ML-r²SCAN gives Er$_{5}$Ni$_{2}$Te$_{2}$ (201) (space group Pmna, No. 53) a vacuum work function of 3.2 eV.
ML-HSE predicts that Li$_{2}$MnMoF$_{6}$ (space group R3, No. 146) has a predicted E$_{gap}$ of 4.5 eV.
an ML model of a learned potential predicts that glassy Si-Ti-O-N (cation ratio Si:Ti = 63:37, N/(N+O) = 0.09) has a volumetric mass density of 2.8 g cm⁻³.
ML-r2SCAN+rVV10 gives Rh in dilute solid solution in Bi (space group R$\bar{3}$m, No. 166) a heat of solution ΔH$_{sol}$ from the pure element of 1.2 eV.
ML-r²SCAN gives Mo in dilute solid solution in Mn (space group I$\bar{4}$3m, No. 217) a heat of solution ΔH$_{sol}$ from the pure element of 0.0 eV.
ML-r²SCAN predicts that Ru$_{4}$Ir$_{6}$Sb$_{11}$As$_{9}$ (space group P1, No. 1) has a G-modulus of 92 GPa.
ML-r2SCAN with HSE06 band edges predicts that H at an interstitial site in KNaLi$_{4}$Ag$_{2}$S$_{4}$ (space group P2$_{1}$/c, No. 14) (growth conditions most conducive to defect formation) (remark: further charges may be stable) has a midgap formation energy of 1.8 eV.
ML-r²SCAN gives ScZrCoO$_{2}$ (space group C2/m, No. 12) a predicted E$_{gap}$ of 0.0 eV.
ML-r2SCAN+rVV10 gives ZrTi2S6 (space group P-31m) an orientation-averaged linear expansion coefficient α(300 K) of 17 ×10⁻⁶ K⁻¹.
ML-r2SCAN+rVV10 gives cubic LaAlO$_{3}$(110)/hexagonal MoTe$_{2}$(0001) (remark: this method failed a lab check) an interfacial work of separation of 0.4 J/m².
ML-r2SCAN+rVV10 predicts that La$_{2}$CuSbSe$_{5}$S$_{3}$ (space group Pnma, No. 62) (remark: without LO-TO splitting) has a top zone-centre optical mode of 353 1/cm.
ML-r2SCAN+rVV10 with HSE06 band edges gives monoclinic CaGa$_{4}$O$_{7}$(110) with a tetragonal Zr$_{5}$Te$_{4}$(100) overlayer, lattice match 2 (remark: this method failed a lab check) an electron Schottky barrier of 0.3 eV.
an ML model of a dielectric-dependent hybrid + SOC predicts that the β-Al$_{1.25}$In$_{0.25}$Ga$_{0.5}$O$_{3}$/β-(Al$_{x}$Ga$_{1-x}$)$_{2}$O$_{3}$ (x = 0.25) interface, coherently strained to ($\bar{2}$01)-oriented β-Al$_{1.25}$In$_{0.5}$Sc$_{0.25}$O$_{3}$ (remark: this method failed a lab check) has a CBO (β-Al$_{0.5}$Ga$_{1.5}$O$_{3}$ relative to β-Al$_{1.25}$In$_{0.25}$Ga$_{0.5}$O$_{3}$) of -0.5 eV.
ML-r²SCAN gives La$_{2}$Si$_{2}$N$_{4}$S (space group P2$_{1}$, No. 4) a formation energy from the elements of -1.7 eV atom⁻¹.
ML-r²SCAN predicts that the (11-24) surface of ScBeSi (space group P63/mmc) has a vacuum work function of 4.1 eV.
ML-HSE predicts that Cs2FrSiF7 (space group Cmmm) has a predicted E$_{gap}$ of 7.5 eV.
ML-r2SCAN+D3 gives glassy SbS (atomic ratio Sb:S = 10:90) (remark: a learned potential made the glass) a predicted band gap excluding tail states of 2.0 eV.
ML-HSE06 + SOC gives the In$_{0.125}$Al$_{0.625}$Ga$_{0.25}$N/HgO interface, coherently strained to (10$\bar{1}$0)-oriented In$_{0.1875}$Al$_{0.8125}$N (remark: this method failed a lab check) a VBO (In$_{0.125}$Al$_{0.625}$Ga$_{0.25}$N relative to HgO) of -0.7 eV.
ML-r2SCAN with hybrid band edges predicts that the amorphous SnO$_{1.22}$N$_{0.52}$/single-layer WS$_{2}$ interface (remark: a learned potential made the glass; this method failed a lab check) has a CBO (Sn$_{1}$O$_{1.22}$N$_{0.52}$ relative to WS$_{2}$) of -0.7 eV.
ML-r2SCAN+rVV10 predicts that single-layer MoSi$_{2}$N$_{4}$ contacted by Cd(10$\bar{1}$0) has an unrelaxed interfacial cleavage energy of 0.3 J/m².
ML-r2SCAN+rVV10 gives TiSi$_{2}$(111) (C54 structure) with a Pd(111) overlayer (remark: this method failed a lab check) an interfacial work of separation of 4.1 J/m².
ML-r2SCAN with hybrid band edges gives amorphous Al0.6Hf0.4O1.24N0.31 on InP (remark: a learned potential made the glass; this method failed a lab check) a CBO (Al$_{0.6}$Hf$_{0.4}$O$_{1.24}$N$_{0.31}$ relative to InP) of 2.5 eV.
ML-r²SCAN gives a-SiO$_{2}$/BiO_x/a-HfO$_{2}$ (3.6×10¹⁴ Bi atoms/cm² in the interlayer) (remark: a learned potential made the glass; this method failed a lab check; the HfO2 is largely crystalline) a change in threshold voltage of -0.72 V.
ML-HSE gives K$_{5}$Gd$_{4}$Si$_{4}$O$_{16}$F (space group I$\bar{4}$, No. 82) an optical dielectric constant of 3.0.